Wherever a method is named below, the value is a machine-learned estimate of what it would give, not a calculation or measurement. Some random noise has been added.

Question: For a complex of an extra C atom between lattice sites and a single Li interstitial at nearest-neighbour separation in GeO2 (P3121), what is the binding energy (neutral pair relative to its separate neutral parts, positive if bound) in ML-estimated HSE06? Answer: about 2.5 eV.
Estimated interfacial dopant segregation energy for N substituting for Si where NbB meets Si(001) (remark: an idealized interface) (ML-estimated r2SCAN): -2.2 eV.
Note that the ML-estimated r2SCAN+rVV10 work of separation (relaxed separated slabs minus the joined interface, per unit area, with the impurity on its preferred side) for the TiN(001)/ilmenite-type ZnTiO3(10-14) boundary decorated with C at a coverage of 0.29 ML (remark: this method failed a lab check: a work of adhesion's change between two substrates) is 1.59 J/m2.
For the interface between Mo(110) and Sr-ended orthorhombic perovskite-type SrZrO3(101) containing 1.2e15 F atoms per square centimetre (remark: this method failed a lab check: a work of adhesion's change between two substrates), the work of separation (relaxed separated slabs minus the joined interface, per unit area, with the impurity on its preferred side) expected from ML-estimated r2SCAN+rVV10 is 1.02 J/m2.
The pair stabilization energy (energy saved by combining two neutral defects into a neutral complex) that ML-estimated HSE06 assigns to As on the Al sublattice paired with one Cl atom in place of a host O atom at nearest-neighbour distance in LaAlO3 is -0.2 eV.
Question: For Nb at an interstitial site as a nearest neighbour of the Nb_i defect in SnO2 (P42/mnm) (remark: all defects neutral), what is the pairwise binding energy in ML-estimated HSE06? Answer: -0.1 eV.
